Approximate values: calculated results with some random noise added.

For N on C's site next to N on C's site in 4H-SiC (P63mc), the approximate HSE06 binding energy (energy released on pairing) for neutral defects is about -0.26 eV.
Approximate HSE06 predicts the binding energy (energy released on pairing) for neutral defects for the Ag_Zn–H_i pair in ZnO to be about 2.6 eV.
The approximate HSE06 number for the binding energy (energy released on pairing) for neutral defects of N on O's site next to a vacancy of O in HfO2 (Pca21) (remark: a level of N_O–v_O may be missing) is about 2.16 eV.
Applied to the C_N–Ga_i pair in GaN, approximate HSE06 gives the binding energy (energy released on pairing) for neutral defects as 3.8 eV.
Estimated binding energy (energy released on pairing) for neutral defects for Bi on Si's site next to Zn on Si's site in diamond cubic Si (Fd-3m) (approximate HSE06): about 1.78 eV.
Within the approximate HSE06 approximation, the binding energy (energy released on pairing) for neutral defects for the B_Ga–N_As pair in GaAs takes the value about -0.09 eV.
When the Al_In–Mo_In pair in bixbyite In2O3 is treated with approximate HSE06, the binding energy (energy released on pairing) for neutral defects is -0.43 eV.
Entry for the Y_La–Vac_O pair in hexagonal La2O3: approximate HSE06 binding energy (energy released on pairing) for neutral defects = -0.06 eV.
The binding energy (energy released on pairing) for neutral defects for the Au_Si–Li_i pair in Si, according to approximate HSE06, is about 1.44 eV.
